Properties predicted by machine learning for known or invented materials (not calculations)

At the ML-r²SCAN+rVV10 with HSE06 band edges level, the VN(100)/1L-MoSSe (S side down) contact (remark: this method failed a lab check) shows an electron barrier of 0.20 eV.